Estimated by a model fitted to DFT

ML-predicted r²SCAN+rVV10 predicts that Pm-3m Ti3AlC(110) on a P6_3/mmc Hf(10-11) substrate has an interfacial work of separation of 4.47 J m⁻².
ML-predicted r²SCAN+rVV10 predicts that Pnma Co2Si(100) on a Fm-3m Al(110) substrate has an interfacial work of separation of 4.63 J m⁻².
ML-predicted r²SCAN+rVV10 gives Fm-3m ZrN(100) on a Fd-3m C(110) substrate (remark: this method failed a lab check: work of separation) an interfacial work of separation of 3.48 J m⁻².
ML-predicted r²SCAN+rVV10 gives P42/mnm CrO2(100) on Pm-3m ZrIr3(111) an interfacial work of separation of 2.22 J m⁻².